Estimated by a model fitted to DFT

When InGaSb2(001) [zincblende (100)] covered by CuAu3(100) is calculated with ML-estimated r²SCAN+rVV10 (remark: this method failed a lab check: work of separation), the ideal work of separation (W_sep) is 1.68 J/m2.
We ran ML-estimated r²SCAN+rVV10 on VFeSb(100) covered by Co2MnGa(100) (remark: this method failed a lab check: work of separation) and found that its ideal work of separation (W_sep) is 3.95 J/m2.
When LiTl(100) covered by Nb3S4(10-10) is calculated with ML-estimated r²SCAN+rVV10, the ideal work of separation (W_sep) is 1.43 J/m2.
We ran ML-estimated r²SCAN+rVV10 on iridium(100) covered by LaZn5(10-10) and found that its ideal work of separation (W_sep) is 4.79 J/m2.
When iridium(111) on Mo-terminated strontium molybdate(IV) (001) is calculated with ML-estimated r²SCAN+rVV10 (remark: this method has passed no lab check, and failed one on pairs that react), the separation work is 2.8 J/m2.
We ran ML-estimated r²SCAN+rVV10 on YGe(010) covered by NdPt2(110) and found that its ideal work of separation (W_sep) is 2.91 J/m2.
When tetragonal barium titanate (110) covered by La2TiO5(001) is calculated with ML-estimated r²SCAN+rVV10, the ideal work of separation (W_sep) is 1.55 J/m2.
We ran ML-estimated r²SCAN+rVV10 on Im-3m Ra(110) on P212121 BeO2H2(001) (remark: this method failed a lab check: work of separation) and found that its ideal work of separation (W_sep) is 0.49 J/m2.
When YCo5(10-10) covered by titanium disilicide (111) [Fddd] is calculated with ML-estimated r²SCAN+rVV10, the ideal work of separation (W_sep) is 3.94 J/m2.
When Nb2B3(010) covered by pentatungsten trisilicide (101) is calculated with ML-estimated r²SCAN+rVV10, the ideal work of separation (W_sep) is 4.35 J/m2.
We ran ML-estimated r²SCAN+rVV10 on thallium(0001) on β-silicon nitride-type silicon nitride (10−10) (remark: this method failed its lab check) and found that its separation work is 0.81 J/m2.
We ran ML-estimated r²SCAN+rVV10 on tantalum hemicarbide (01-11) covered by zirconium monosilicide (001) and found that its ideal work of separation (W_sep) is 3.21 J/m2.